strontium aluminum oxide (Sr3Al2O6) in R3, temp. 300 K by ML-DFT-r2SCAN => lattice thermal conductivity κ_pure of isotopically pure material 1.69 W/m·K